SrO (100) with a BaSe$_3$ (100) overlayer was studied in ML-r2SCAN+rVV10 (remark: this method failed a lab check), where its work of separation per unit area equals 0.35 J/m2.
AgTcO$_4$ (112) with a Sn (100) overlayer was studied in ML-r2SCAN+rVV10 (remark: this method failed a lab check), where its work of separation per unit area equals 0.85 J/m2.
Hf$_2$N$_2$S (0001) with a SnSb$_2$Te$_4$ (0001) overlayer was studied in ML-r2SCAN+rVV10 (remark: this method failed a lab check), where its work of separation per unit area equals 0.37 J/m2.
Within ML-r2SCAN+rVV10, LaRhO$_3$ (110) with an AuSn (0001) overlayer (remark: this method failed a lab check) is found to have a work of separation per unit area of 1.89 J/m2.
Fm-3m NbN(100) on Pnma BaI2(001), fit 2 was studied in ML-r2SCAN+rVV10 (remark: this method failed a lab check), where its work of separation per unit area equals 0.53 J/m2.
hexagonal Si$_3$N$_4$ (10$\bar{1}$0) with a Bi$_3$Se$_4$ (0001) overlayer was studied in ML-r2SCAN+rVV10 (remark: this method failed a lab check), where its work of separation per unit area equals 1.04 J/m2.
Within ML-r2SCAN+rVV10, PtS (112) with a Nd$_2$O$_2$S (0001) overlayer (remark: this method failed a lab check) is found to have a work of separation per unit area of 1.06 J/m2.
AlInAs$_2$ (100) [zincblende (110)] with a VH$_2$ (111) overlayer was studied in ML-r2SCAN+rVV10 (remark: this method failed a lab check), where its work of separation per unit area equals 0.88 J/m2.
InGaAs$_2$ (001) [zincblende (100)] with a Cd$_2$GeAs$_4$ (101) overlayer was studied in ML-r2SCAN+rVV10 (remark: this method failed a lab check), where its work of separation per unit area equals 0.79 J/m2.
YCu$_5$ (0001) with a Ga (100) overlayer was studied in ML-r2SCAN+rVV10 (remark: this method failed a lab check), where its work of separation per unit area equals 2.61 J/m2.
Within ML-r2SCAN+rVV10, SrIn$_2$O$_4$ (001) with a ZrS$_2$ (0001) overlayer, fit 2 (remark: this method failed a lab check) is found to have a work of separation per unit area of 0.53 J/m2.
Within ML-r2SCAN+rVV10, Ba$_3$W$_2$O$_9$ (01$\bar{1}$2) with a SrHg (100) overlayer (remark: this method failed a lab check) is found to have a work of separation per unit area of 0.77 J/m2.
CaP$_2$O$_6$ (10$\bar{1}$2) [P$\bar{3}$1m] with a LaN (100) overlayer was studied in ML-r2SCAN+rVV10 (remark: this method failed a lab check), where its work of separation per unit area equals 0.79 J/m2.
cubic CsPbBr$_3$ (100) with a Sn (100) overlayer was studied in ML-r2SCAN+rVV10 (remark: this method failed a lab check), where its work of separation per unit area equals 0.36 J/m2.
Within ML-r2SCAN+rVV10, Ni$_2$Si (101) with a LiZn (100) overlayer (remark: this method failed a lab check) is found to have a work of separation per unit area of 2.69 J/m2.
Within ML-r2SCAN+rVV10, Rb$_3$AuO (110) with a Rh (110) overlayer, fit 4 (remark: this method failed a lab check) is found to have a work of separation per unit area of 1.36 J/m2.
TaO$_2$ (100) with a Ti$_3$AlC$_2$ (0001) overlayer, fit 2 was studied in ML-r2SCAN+rVV10 (remark: this method failed a lab check), where its work of separation per unit area equals 3.57 J/m2.
Within ML-r2SCAN+rVV10, ScAl$_3$N$_4$ (010) [wurtzite (11-20)] with a ZnTe (110) overlayer (remark: this method failed a lab check) is found to have a work of separation per unit area of 0.63 J/m2.
P6/mmm LaGa2(10-11) on C2/c Al2Ge2O7(11-1) was studied in ML-r2SCAN+rVV10 (remark: this method failed a lab check), where its work of separation per unit area equals 1.37 J/m2.
Within ML-r2SCAN+rVV10, TiS$_3$ (10$\bar{1}$) with a Ta (110) overlayer (remark: this method failed a lab check) is found to have a work of separation per unit area of 4.12 J/m2.
CrCl$_3$ (0001) with a Sc$_2$Se$_3$ (001) overlayer was studied in ML-r2SCAN+rVV10 (remark: this method failed a lab check), where its work of separation per unit area equals 0.24 J/m2.
Within ML-r2SCAN+rVV10, Ba$_3$SiO$_5$ (001) with a CuMnAs (001) overlayer (remark: this method failed a lab check) is found to have a work of separation per unit area of 1.02 J/m2.
YN (100) with a TaC (100) overlayer was studied in ML-r2SCAN+rVV10 (remark: this method failed a lab check), where its work of separation per unit area equals 1.25 J/m2.
Within ML-r2SCAN+rVV10, Cu$_2$O (111) with a CoB (001) overlayer (remark: this method failed a lab check) is found to have a work of separation per unit area of 2.68 J/m2.
Within ML-r2SCAN+rVV10, Tl$_2$O (0001) with a SrCO$_3$ (001) overlayer (remark: this method failed a lab check) is found to have a work of separation per unit area of 0.31 J/m2.
CdTe (100) with a K$_2$MgH$_4$ (001) overlayer was studied in ML-r2SCAN+rVV10 (remark: this method failed a lab check), where its work of separation per unit area equals 0.48 J/m2.
Within ML-r2SCAN+rVV10, Cu$_2$SnS$_3$ (010) with a TiGa$_3$ (101) overlayer (remark: this method failed a lab check) is found to have a work of separation per unit area of 1.96 J/m2.
Fm-3m LiF(100) on Fm-3m Na2S(110) was studied in ML-r2SCAN+rVV10 (remark: this method failed a lab check), where its work of separation per unit area equals 0.31 J/m2.
Nb (110) with a ZrB$_2$ (10$\bar{1}$1) overlayer was studied in ML-r2SCAN+rVV10 (remark: this method failed a lab check), where its work of separation per unit area equals 4.20 J/m2.
Within ML-r2SCAN+rVV10, Pm-3m BaNbO3(100) on Pmc21 AlInN2(100) [wurtzite (11-20)] (remark: this method failed a lab check) is found to have a work of separation per unit area of 2.78 J/m2.
Pm-3m ZrIr3(111) on Fm-3m Co(111) was studied in ML-r2SCAN+rVV10 (remark: this method failed a lab check), where its work of separation per unit area equals 5.09 J/m2.
Within ML-r2SCAN+rVV10, PtS (112) with a Sr$_2$TiO$_4$ (110) overlayer, fit 2 (remark: this method failed a lab check) is found to have a work of separation per unit area of 1.16 J/m2.